Estimated by a model fitted to DFT

1. rhombohedral perovskite LAO, nearest-neighbor Ag$_{\mathrm{La}}$–N$_{\mathrm{i}}$ pair: estimated HSE06 hybrid DFT pairing energy (positive means attraction) for Ag$_{\mathrm{La}}$′′ + N$_{\mathrm{i}}^{•}$ → (Ag$_{\mathrm{La}}$-N$_{\mathrm{i}}$)′ 1.29 eV
2. 4H-silicon carbide, nearest-neighbor Ga$_{\mathrm{Si}}$–K$_{\mathrm{i}}$ pair: surrogate HSE06 hybrid DFT pairing energy (positive means attraction) for E$_F$ = E$_v$ + E$_g$/2 0.68 eV
3. zincite (zinc(II) oxide), nearest-neighbor Ta$_{\mathrm{Zn}}$–F$_{\mathrm{i}}$ pair: estimated HSE06 hybrid DFT pairing energy (positive means attraction) for p-type limit, E$_F$ = E$_v$ 0.69 eV
4. C (Fd-3m), In on C's site next to N on C's site: estimated HSE06 hybrid DFT pairing energy (positive means attraction) for In$_{\mathrm{C}}$′ + N$_{\mathrm{C}}^{×}$ → (In$_{\mathrm{C}}$-N$_{\mathrm{C}}$)′ 2.07 eV
5. silicon-I, nearest-neighbor Cl$_{\mathrm{Si}}$–Ge$_{\mathrm{Si}}$ pair: ML-estimated HSE06 hybrid DFT pairing energy (positive means attraction) for Cl$_{\mathrm{Si}}^{×}$ + Ge$_{\mathrm{Si}}^{×}$ → (Cl$_{\mathrm{Si}}$-Ge$_{\mathrm{Si}}$)$^{×}$ 0.28 eV
6. monoclinic ZrO2 (P21/c), Ca on Zr's site next to Hf on Zr's site: surrogate HSE06 hybrid DFT pairing energy (positive means attraction) for Fermi level at the host's own trapped hole's level 0.02 eV
7. m-hafnia, nearest-neighbor K$_{\mathrm{Hf}}$–Cu$_{\mathrm{i}}$ pair: estimated HSE06 hybrid DFT pairing energy (positive means attraction) for neutral pair from neutral constituents 6 eV
8. monoclinic gallium(III) oxide, nearest-neighbor Li$_{\mathrm{Ga}}$–Lu$_{\mathrm{Ga}}$ pair: ML-predicted HSE06 hybrid DFT pairing energy (positive means attraction) for Li$_{\mathrm{Ga}}^{×}$ + Lu$_{\mathrm{Ga}}^{×}$ → (Li$_{\mathrm{Ga}}$-Lu$_{\mathrm{Ga}}$)$^{×}$ 0.49 eV
9. alpha-aluminum oxide (R-3c), nearest-neighbor Ge$_{\mathrm{Al}}$–Nb$_{\mathrm{Al}}$ pair: surrogate HSE06 hybrid DFT pairing energy (positive means attraction) for n-type limit, E$_F$ = E$_c$ 0.05 eV
10. C-type yttria, nearest-neighbor Al$_{\mathrm{Y}}$–Sb$_{\mathrm{Y}}$ pair: ML-estimated HSE06 hybrid DFT pairing energy (positive means attraction) for Al$_{\mathrm{Y}}^{×}$ + Sb$_{\mathrm{Y}}$′′ → (Al$_{\mathrm{Y}}$-Sb$_{\mathrm{Y}}$)′′ 0.51 eV
11. molybdenite (molybdenum disulphide) (P6$_3$/mmc), nearest-neighbor Al$_{\mathrm{Mo}}$–O$_{\mathrm{i}}$ pair: ML-HSE06 hybrid DFT pairing energy (positive means attraction) for Al$_{\mathrm{Mo}}$′ + O$_{\mathrm{i}}^{×}$ → (Al$_{\mathrm{Mo}}$-O$_{\mathrm{i}}$)′ 0.43 eV
12. HfZrO4 (Pc), Cu on Hf's site next to Zn on Hf's site, an ordered alloy: ML-predicted HSE06 hybrid DFT pairing energy (positive means attraction) for Fermi level at the host's own trapped hole's level 0.82 eV
13. hafnon (hafnium orthosilicate), nearest-neighbor Sn$_{\mathrm{Si}}$–V$_{\mathrm{Si}}$ pair: ML-predicted HSE06 hybrid DFT pairing energy (positive means attraction) for Sn$_{\mathrm{Si}}^{•}$ + V$_{\mathrm{Si}}^{×}$ → (Sn$_{\mathrm{Si}}$-V$_{\mathrm{Si}}$)$^{•}$ 1.09 eV
14. wurtzite gallium(III) nitride (P6$_3$mc), nearest-neighbor Sc$_{\mathrm{Ga}}$–Cr$_{\mathrm{i}}$ pair: ML-estimated HSE06 hybrid DFT pairing energy (positive means attraction) for Sc$_{\mathrm{Ga}}^{×}$ + Cr$_{\mathrm{i}}^{×}$ → (Sc$_{\mathrm{Ga}}$-Cr$_{\mathrm{i}}$)$^{×}$ 0.41 eV
15. cubic indium(III) phosphide (F-43m), nearest-neighbor Mn$_{\mathrm{In}}$–P$_{\mathrm{In}}$ pair: surrogate HSE06 hybrid DFT pairing energy (positive means attraction) for neutral pair from neutral constituents 1.15 eV
16. rutile TiO2 (P42/mnm), Br on O's site next to S on O's site: ML-predicted HSE06 hybrid DFT pairing energy (positive means attraction) for Br$_{\mathrm{O}}^{••}$ + S$_{\mathrm{O}}^{••••••}$ → (Br$_{\mathrm{O}}$-S$_{\mathrm{O}}$)$^{••••••••}$ -0.27 eV
17. zinc blende ZnS, nearest-neighbor Sc$_{\mathrm{Zn}}$–Ni$_{\mathrm{i}}$ pair: ML-estimated HSE06 hybrid DFT pairing energy (positive means attraction) for Sc$_{\mathrm{Zn}}^{•}$ + Ni$_{\mathrm{i}}^{••}$ → (Sc$_{\mathrm{Zn}}$-Ni$_{\mathrm{i}}$)$^{•••}$ -0.89 eV
18. wurtzite aluminum nitride (P6$_3$mc), nearest-neighbor V$_{\mathrm{Al}}$–Cl$_{\mathrm{i}}$ pair: surrogate HSE06 hybrid DFT pairing energy (positive means attraction) for V$_{\mathrm{Al}}$′′′ + Cl$_{\mathrm{i}}$′ → (V$_{\mathrm{Al}}$-Cl$_{\mathrm{i}}$)′′′′ 0.09 eV
19. cubic copper(I) oxide (Cu$_2$O) (Pn-3m), nearest-neighbor P$_{\mathrm{O}}$–Cl$_{\mathrm{i}}$ pair: estimated HSE06 hybrid DFT pairing energy (positive means attraction) for P$_{\mathrm{O}}$′ + Cl$_{\mathrm{i}}^{×}$ → (P$_{\mathrm{O}}$-Cl$_{\mathrm{i}}$)′ 0.55 eV
20. zinc blende gallium(III) arsenide, nearest-neighbor Zr$_{\mathrm{Ga}}$–V$_{\mathrm{As}}$ pair: ML-HSE06 hybrid DFT pairing energy (positive means attraction) for Zr$_{\mathrm{Ga}}^{•}$ + V$_{\mathrm{As}}$′ + e⁻ → (Zr$_{\mathrm{Ga}}$-V$_{\mathrm{As}}$)′ 1.15 eV
21. cassiterite (stannic oxide), nearest-neighbor La$_{\mathrm{Sn}}$–Mg$_{\mathrm{Sn}}$ pair: ML-predicted HSE06 hybrid DFT pairing energy (positive means attraction) for p-type limit, E$_F$ = E$_v$ 1.23 eV
22. beta-silicon nitride, nearest-neighbor Ga$_{\mathrm{Si}}$–Si$_{\mathrm{i}}$ pair: ML-predicted HSE06 hybrid DFT pairing energy (positive means attraction) for Ga$_{\mathrm{Si}}$′ + Si$_{\mathrm{i}}^{×}$ → (Ga$_{\mathrm{Si}}$-Si$_{\mathrm{i}}$)′ 0.36 eV
23. monoclinic IGZO (InGaZnO$_4$) (P2/m), nearest-neighbor Al$_{\mathrm{Ga}}$–Al$_{\mathrm{In}}$ pair, alloy with ordered site occupancy: ML-estimated HSE06 hybrid DFT pairing energy (positive means attraction) for Al$_{\mathrm{Ga}}^{×}$ + Al$_{\mathrm{In}}^{×}$ → (Al$_{\mathrm{Ga}}$-Al$_{\mathrm{In}}$)$^{×}$ 0 eV
24. zircon-type ZrSiO$_4$, nearest-neighbor C$_{\mathrm{O}}$–P$_{\mathrm{Si}}$ pair: surrogate HSE06 hybrid DFT pairing energy (positive means attraction) for C$_{\mathrm{O}}$′′ + P$_{\mathrm{Si}}^{•}$ → (C$_{\mathrm{O}}$-P$_{\mathrm{Si}}$)′ 1.88 eV